| Crystal | Theory | Remark | Result |
|---|---|---|---|
| GaSb/Ge₁₋ₓSnₓ (x = 0.0625) heterojunction grown on GaSb(110) | ML-HSE06 + spin-orbit coupling | this method failed a lab check | ΔEc (Ge₀.₉₃₇₅Sn₀.₀₆₂₅ relative to GaSb) -1.0 eV |
| Al0.625Ga0.375As0.6875P0.3125/In0.125Ga0.875P on InP(001) | ML-HSE06 + spin-orbit coupling | this method failed a lab check | ΔEc (In₀.₁₂₅Ga₀.₈₇₅P relative to Al₀.₆₂₅Ga₀.₃₇₅As₀.₆₈₇₅P₀.₃₁₂₅) -0.1 eV |
| GaAs₁₋ₓSbₓ (x = 0.625)/Zn₀.₁₈₇₅Cd₀.₈₁₂₅Se₀.₇₅Te₀.₂₅ heterojunction grown on Al₀.₈₁₂₅Ga₀.₁₈₇₅As(001) | ML-HSE06 + spin-orbit coupling | this method failed a lab check | ΔEc (Zn₀.₁₈₇₅Cd₀.₈₁₂₅Se₀.₇₅Te₀.₂₅ relative to GaAs₀.₃₇₅Sb₀.₆₂₅) -0.5 eV |
| CdₓMg₁₋ₓTe (x = 0.6875)/Zn₀.₂₅Cd₀.₄₃₇₅Mg₀.₃₁₂₅Te heterojunction grown on InSb(110) | ML-HSE06 + spin-orbit coupling | this method failed a lab check | ΔEc (Zn₀.₂₅Cd₀.₄₃₇₅Mg₀.₃₁₂₅Te relative to Cd₀.₆₈₇₅Mg₀.₃₁₂₅Te) 0.0 eV |
| MgS₁₋ₓSeₓ (x = 0.875)/GaAs₁₋ₓPₓ (x = 0.1875) heterojunction grown on InP(110) | ML-HSE06 + spin-orbit coupling | this method failed a lab check | ΔEc (GaAs₀.₈₁₂₅P₀.₁₈₇₅ relative to MgS₀.₁₂₅Se₀.₈₇₅) -0.9 eV |
| AlSb/InAs₁₋ₓPₓ (x = 0.625) heterojunction grown on InP(001) | ML-HSE06 + spin-orbit coupling | this method failed a lab check | ΔEc (InAs₀.₃₇₅P₀.₆₂₅ relative to AlSb) -0.7 eV |
| ZnₓCd₁₋ₓSe (x = 0.3125)/CdS heterojunction grown on InP(001) | ML-HSE06 + spin-orbit coupling | this method failed a lab check | ΔEc (CdS relative to Zn₀.₃₁₂₅Cd₀.₆₈₇₅Se) -0.1 eV |
| GaAs0.625Sb0.375/Al0.5Ga0.5As on InP(110) | ML-HSE06 + spin-orbit coupling | this method failed a lab check | ΔEc (Al₀.₅Ga₀.₅As relative to GaAs₀.₆₂₅Sb₀.₃₇₅) 0.2 eV |
| In₀.₅Al₀.₅As₀.₆₈₇₅Sb₀.₃₁₂₅/InₓGa₁₋ₓSb (x = 0.3125) heterojunction grown on InP(001) | ML-HSE06 + spin-orbit coupling | this method failed a lab check | ΔEc (In₀.₃₁₂₅Ga₀.₆₈₇₅Sb relative to In₀.₅Al₀.₅As₀.₆₈₇₅Sb₀.₃₁₂₅) 0.1 eV |
| Si₁₋ₓGeₓ (x = 0.53125)/Si₁₋ₓGeₓ (x = 0.21875) heterojunction grown on Si₀.₂₅Ge₀.₇₅(110) | ML-HSE06 + spin-orbit coupling | this method failed a lab check | ΔEc (Si₀.₇₈₁₂₅Ge₀.₂₁₈₇₅ relative to Si₀.₄₆₈₇₅Ge₀.₅₃₁₂₅) -0.2 eV |
| In0.125Ga0.875As/Al0.9375Ga0.0625As0.8125P0.1875 on GaAs(001) | ML-HSE06 + spin-orbit coupling | this method failed a lab check | ΔEc (Al₀.₉₃₇₅Ga₀.₀₆₂₅As₀.₈₁₂₅P₀.₁₈₇₅ relative to In₀.₁₂₅Ga₀.₈₇₅As) 0.2 eV |
| AlₓGa₁₋ₓAs (x = 0.0625)/Al₀.₂₅Ga₀.₇₅As₀.₉₃₇₅P₀.₀₆₂₅ heterojunction grown on GaAs(110) | ML-HSE06 + spin-orbit coupling | this method failed a lab check | ΔEc (Al₀.₂₅Ga₀.₇₅As₀.₉₃₇₅P₀.₀₆₂₅ relative to Al₀.₀₆₂₅Ga₀.₉₃₇₅As) 0.2 eV |
| In₀.₃₇₅Ga₀.₆₂₅As₀.₄₃₇₅P₀.₅₆₂₅/AlAs₀.₃₁₂₅P₀.₆₂₅Sb₀.₀₆₂₅ heterojunction grown on InP(001) | ML-HSE06 + spin-orbit coupling | this method failed a lab check | ΔEc (AlAs₀.₃₁₂₅P₀.₆₂₅Sb₀.₀₆₂₅ relative to In₀.₃₇₅Ga₀.₆₂₅As₀.₄₃₇₅P₀.₅₆₂₅) 0.1 eV |
| In₀.₅Ga₀.₅As₀.₈₁₂₅P₀.₁₈₇₅/InₓAl₁₋ₓAs (x = 0.25) heterojunction grown on GaAs(110) | ML-HSE06 + spin-orbit coupling | this method failed a lab check | ΔEc (In₀.₂₅Al₀.₇₅As relative to In₀.₅Ga₀.₅As₀.₈₁₂₅P₀.₁₈₇₅) 0.3 eV |
| AlₓGa₁₋ₓAs (x = 0.1875)/AlₓGa₁₋ₓP (x = 0.875) heterojunction grown on Ge(001) | ML-HSE06 + spin-orbit coupling | this method failed a lab check | ΔEc (Al₀.₈₇₅Ga₀.₁₂₅P relative to Al₀.₁₈₇₅Ga₀.₈₁₂₅As) -0.4 eV |
| In₀.₁₂₅Al₀.₈₇₅As₀.₈₇₅P₀.₁₂₅/Hg₀.₁₈₇₅Cd₀.₁₂₅Mg₀.₆₈₇₅Se heterojunction grown on GaSb(001) | ML-HSE06 + spin-orbit coupling | this method failed a lab check | ΔEc (Hg₀.₁₈₇₅Cd₀.₁₂₅Mg₀.₆₈₇₅Se relative to In₀.₁₂₅Al₀.₈₇₅As₀.₈₇₅P₀.₁₂₅) -0.3 eV |
| In₀.₁₂₅Al₀.₃₇₅Ga₀.₅As₀.₆₂₅P₀.₃₇₅/In₀.₁₈₇₅Al₀.₆₈₇₅Ga₀.₁₂₅P heterojunction grown on In₀.₈₂Al₀.₁₈As(001) | ML-HSE06 + spin-orbit coupling | this method failed a lab check | ΔEc (In₀.₁₈₇₅Al₀.₆₈₇₅Ga₀.₁₂₅P relative to In₀.₁₂₅Al₀.₃₇₅Ga₀.₅As₀.₆₂₅P₀.₃₇₅) -0.1 eV |
| GaAs₁₋ₓSbₓ (x = 0.3125)/In₀.₃₁₂₅Al₀.₆₈₇₅As₀.₅₆₂₅Sb₀.₄₃₇₅ heterojunction grown on InAs₀.₉₃₇₅Sb₀.₀₆₂₅(001) | ML-HSE06 + spin-orbit coupling | this method failed a lab check | ΔEc (In₀.₃₁₂₅Al₀.₆₈₇₅As₀.₅₆₂₅Sb₀.₄₃₇₅ relative to GaAs₀.₆₈₇₅Sb₀.₃₁₂₅) 0.7 eV |
| MgₓZn₁₋ₓO (x = 0.125)/CdₓZn₁₋ₓO (x = 0.0625) heterojunction grown on Al₀.₂₅Ga₀.₇₅N(101̄0) | ML-HSE06 + spin-orbit coupling | this method failed a lab check | ΔEc (Cd₀.₀₆₂₅Zn₀.₉₃₇₅O relative to Mg₀.₁₂₅Zn₀.₈₇₅O) -0.3 eV |
| Cd0.6875Mg0.3125S/Al0.75Ga0.25As0.75Sb0.25 on GaSb(001) | ML-HSE06 + spin-orbit coupling | this method failed a lab check | ΔEc (Al₀.₇₅Ga₀.₂₅As₀.₇₅Sb₀.₂₅ relative to Cd₀.₆₈₇₅Mg₀.₃₁₂₅S) 0.5 eV |
| In₀.₃₇₅Ga₀.₆₂₅As₀.₁₂₅Sb₀.₈₇₅/InₓAl₁₋ₓAs (x = 0.5625) heterojunction grown on InP(110) | ML-HSE06 + spin-orbit coupling | this method failed a lab check | ΔEc (In₀.₅₆₂₅Al₀.₄₃₇₅As relative to In₀.₃₇₅Ga₀.₆₂₅As₀.₁₂₅Sb₀.₈₇₅) -0.1 eV |
| InₓAl₁₋ₓN (x = 0.3125)/AlN heterojunction grown on GaN(0001) | ML-HSE06 + spin-orbit coupling | this method failed a lab check | ΔEc (AlN relative to In₀.₃₁₂₅Al₀.₆₈₇₅N) 1.6 eV |
| AlAs₁₋ₓSbₓ (x = 0.375)/Al₀.₃₁₂₅Ga₀.₆₈₇₅As₀.₅Sb₀.₅ heterojunction grown on InAs₀.₈₇₅P₀.₁₂₅(001) | ML-HSE06 + spin-orbit coupling | this method failed a lab check | ΔEc (Al₀.₃₁₂₅Ga₀.₆₈₇₅As₀.₅Sb₀.₅ relative to AlAs₀.₆₂₅Sb₀.₃₇₅) -0.2 eV |
| InP/In₀.₅Ga₀.₅As₀.₈₁₂₅P₀.₁₈₇₅ heterojunction grown on InP(001) | ML-HSE06 + spin-orbit coupling | this method failed a lab check | ΔEc (In₀.₅Ga₀.₅As₀.₈₁₂₅P₀.₁₈₇₅ relative to InP) -0.2 eV |